# Predictions of a model fitted to DFT for materials that may not exist

Crystal, Symmetry, System, Functional, Remark, Trap level E_t − E_v (1+/0) [eV]
silver(I) selenide, "Pn-3m, #224", strontium substitutional on silver, ML-r²SCAN with HSE06 band edges, further charges may be stable, 1.5
La2ZrO5, Pnma, S on O's site, ML-r²SCAN with HSE06 band edges, further charges may be stable, 1.4
Ag2ZnGeSe4, I-4, Pr on Ge's site, ML-r²SCAN with HSE06 band edges, further charges may be stable; 4f levels left out, 0.2
AsMn2O6V, "P-1, #2", indium substitutional on vanadium, ML-DD-RSH-CAM, further charges may be stable, 1.3
Zn3WN4, Pmn21, Al on Zn's site, ML-HSE06, further charges may be stable, 3.4
O5S2Sm2Ti2, "I4/mmm, #139", hydrogen at an interstitial site, ML-HSE06, further charges may be stable; 4f levels left out, 2.0
AgGeS7Sc3, "P63, #173", iron substitutional on silver, ML-HSE06, further charges may be stable, 1.5
bismuth oxide fluoride, "P4/nmm, #129", oxygen vacancy, ML-r²SCAN with HSE06 band edges, further charges may be stable, 3.1
lead titanium oxide, "I4/m, #87", chlorine substitutional on oxygen, ML-r²SCAN with HSE06 band edges, further charges may be stable, 2.9
strontia, "Fm-3m, #225", nitrogen substitutional on oxygen, ML-r²SCAN with HSE06 band edges, further charges may be stable, 1.1
palladium(II) sulfide, "P42/m, #84", chlorine substitutional on sulfur, ML-r²SCAN with HSE06 band edges, further charges may be stable, 0.8
Mo3O8Sr2, "P63mc, #186", molybdenum on the strontium site, ML-r²SCAN with HSE06 band edges, further charges may be stable, 1.7
InLaN2, "Pna21, #33", lanthanum vacancy, ML-r²SCAN with HSE06 band edges, further charges may be stable, 1.2
Al2Bi2MgSe7, "Cm, #8", bismuth on the selenium site, ML-r²SCAN+rVV10 with HSE06 band edges, further charges may be stable, 0.7
Al2HgSb4Si, "I-4, #82", aluminum vacancy, ML-HSE06, further charges may be stable, 0.3
lanthanum magnesium titanate, "P21/c, #14", zirconium substitutional on lanthanum, ML-r²SCAN with HSE06 band edges, further charges may be stable, 4.0
BCuSe2, "Pna21, #33", lanthanum substitutional on copper, ML-r²SCAN with HSE06 band edges, further charges may be stable, 1.5
Al6Cd2O11, "Pnnm, #58", oxygen vacancy, ML-DD-RSH-CAM, further charges may be stable, 4.5
SrZn(BO3)F, P1, Si on B's site, ML-HSE06, further charges may be stable, 3.4
Mg2SSe, "P-4m2, #115", calcium substitutional on magnesium, ML-HSE06, further charges may be stable, 0.1
CaF4Mg, "Cmc21, #36", calcium self-interstitial, ML-r²SCAN with HSE06 band edges, further charges may be stable, 8.4
silicon, "Fd-3m, #227", lithium at an interstitial site, ML-HSE06, further charges may be stable, 1.2
GeMgO5Zr, "P-1, #2", germanium on the zirconium site, ML-DD-RSH-CAM, further charges may be stable, 2.1
YAg2GaS4, P1, interstitial Ag, ML-HSE06, further charges may be stable, 2.0
BeCdS2, "P-4m2, #115", sulfur on the beryllium site, ML-DD-RSH-CAM, further charges may be stable, 1.0
CaMg2MoO6, "R3, #146", nitrogen substitutional on oxygen, ML-r²SCAN with HSE06 band edges, further charges may be stable, 1.9
P2S6Sr2, "P21/c, #14", fluorine substitutional on sulfur, ML-HSE06, further charges may be stable, 1.9
indium monosulfide, "Pnnm, #58", fluorine substitutional on sulfur, ML-r²SCAN with HSE06 band edges, further charges may be stable, 1.9
FrGdS3Zn, "Cmcm, #63", samarium substitutional on francium, ML-HSE06, further charges may be stable; 4f levels left out, 3.0
HfSnO4, Cmmm, interstitial Au, ML-DD-RSH-CAM, further charges may be stable, 4.4
AlN, F-43m, Zn on Al's site, ML-HSE06, further charges may be stable, 0.3
Nb3O8Pd, "P21/c, #14", niobium self-interstitial, ML-HSE06, further charges may be stable, 1.1